| Crystal | Symmetry | System | Functional | Remark | Result |
|---|---|---|---|---|---|
| HfH2(101)/Nb3Si2(100) junction | - | - | ML-r²SCAN+rVV10 | this method failed a lab check | ideal work of separation (W_sep) 2.9 J/m^2 |
| FeCo | P21/m | (102) surface | ML-r2SCAN meta-GGA | - | surface energy γ 2.7 J/m^2 |
| Ta6CuAs5 | Immm | - | ML-r2SCAN meta-GGA | - | shear modulus μ 88 GPa |
| amorphous As45Si11Se25S19 | - | - | ML-r2SCAN meta-GGA | a learned potential made the glass | low-frequency dielectric constant 9 |
| Ba6MnCo3Te2Pt3O23 | #43 | - | ML-r²SCAN+U | without LO-TO splitting | ω_max(Γ) 733 cm⁻¹ |
| 4H-SiC with an Al0.9Nd0.1O1.09N0.27 overlayer | - | - | ML-r²SCAN with hybrid band edges | a learned potential made the glass; this method failed a lab check; 4f levels left out | conduction band offset ΔE_c (positive if lower in 4H-SiC) 0.8 eV |
| InP3 on ZnO(000-1) | - | - | ML-r2SCAN meta-GGA | - | interface energy E_int 0.6 J/m^2 |
| orthorhombic SrZrO3(001)/AgCuS(110) heterojunction, coincidence cell 2 | - | - | ML-r²SCAN+rVV10 with HSE06 band edges | - | valence band offset ΔE_v (positive if lower in AgCuS) -2.6 eV |
| NaCl(100)/SrGa4(112) junction | - | - | ML-r²SCAN+rVV10 | this method failed a lab check | ideal work of separation (W_sep) 0.4 J/m^2 |
| YNb4Bi3O16 | #198 | (110) face, from the bulk band edges | ML-r2SCAN meta-GGA | - | valence band maximum below the vacuum level 7.4 eV |
| Mg0.65Si0.35O0.63N0.48 glass | - | - | ML-r²SCAN with HSE06's shift | a learned potential made the glass; this method failed a lab check | predicted Tauc gap 4.1 eV |
| Te59S18Si13Ge10 glass | - | - | an ML model of a learned potential | - | mass density ρ_m 4.4 g/cm^3 |